Estimates, from a fitted model

Columns: ML-estimated transverse sound velocity [km/s]; ML-estimated total thermal conductivity [W/(m K)]; ML-estimated formation enthalpy [eV/atom]; ML-estimated bulk modulus [GPa]; ML-estimated θ_D [kelvin]
CaH$_4$SeO$_6$ = 2.47 1.37 -1.48 40 360
InBi$_4$Se$_7$ (P$\bar{3}$m1) = 1.59 0.62 -0.36 46 170
Zr1.12Ir0.98Sb0.225B0.675 = 2.93 9.1 -0.95 220 330
Ag2S0.9Se0.1 = 1.15 0.272 -0.12 60 150
CoGeSe = 3.35 6.9 -0.32 120 430
Ti$_{0.5}$Eu$_{0.5}$B$_{1.97}$ (P6/mmm) = 4.96 20.7 -0.78 160 670
ZrBr$_{2.7265}$F$_{0.1435}$ (P6$_3$/mcm) = 1.61 0.97 -1.71 17 150
ZrPtCd = 1.94 11.8 -0.77 140 230
Zn$_{0.4}$Be$_{1.6}$SiO$_4$ = 5.1 8.7 -3.01 190 810
Zn4Rh = 2.54 26.9 -0.32 120 330
V$_{0.75}$Cr$_{0.25}$C$_4$NO$_5$ = 2.70 4.39 -1.00 34 330
ZrMnFe0.7P0.3 = 3.32 6.2 -0.50 140 400
KHS2O7 = 2.10 1.20 -1.59 19 280
KErZnTe3 (Cmcm) = 1.63 0.99 -1.20 23 160
LiZrMn = 2.48 7.2 -0.07 60 300
Cu$_2$Ga$_{0.08}$Ge$_{0.92}$Se$_3$ = 2.02 1.57 -0.31 48 240
MgCdSi2P4 = 3.45 10.6 -0.42 90 400
SbF$_5$ = 1.96 2.57 -2.26 14 230
PrSiFe (P6$_3$/mmc) = 2.53 5.1 -0.58 76 300
AlTi$_2$O = 4.50 22.7 -1.62 150 590
Sr$_{0.6}$Ba$_{0.4}$Te = 2.01 2.87 -1.99 34 190
In3HfAg2 = 1.90 25.9 -0.19 90 220
Nd$_3$MnRuO$_7$ = 2.92 2.43 -2.93 140 370
Tb$_2$Zn$_3$Cu$_9$P$_7$ = 2.73 6.9 -0.53 100 320